## BaLa2NbO6F4 (space group Pbca)
ML-r²SCAN results
energy separation ΔE to the next valence band: 0.001 eV

## triclinic Sc10Al2Ga2PN (space group P1, #1)
ML-r²SCAN results
volume-normalized absorption cross section of a small nanosphere in water (700–1350 nm): 5.09 μm²/μm³

## In7AlP8 (space group F-43m), Se on P's site, in the growth that favours it most
ML-r²SCAN+rVV10 with HSE06 band edges results
remark: further charges may be stable
defect formation energy ΔH_D,q (q = 0, E_F = E_V): 0.82 eV

## Sr2ZnAlO4F (space group Cc)
ML-r²SCAN results
amorphous limit of the lattice thermal conductivity: 1.20 W m-1 K-1

## monoclinic Ba2N2Se (space group C2/c, #15)
ML-r²SCAN results
predicted volume deformation potential of the minimum direct band gap: 0.05 eV

## monoclinic Na17Ga5O16 (space group Cm, #8)
ML-r²SCAN with spin–orbit coupling results
SOC-induced valence-band spin splitting: 0.01 meV

## I41/amd Sn(101)/Fm-3m Cu(100) stack, coincidence cell 4
ML-r²SCAN+rVV10 results
work function of Sn minus that of Cu: -0.37 eV

## Er7Ni2Te2 (space group Imm2)
ML-r²SCAN results
ρλ along the most favorable axis: 14.1 ×10⁻¹⁶ Ω m²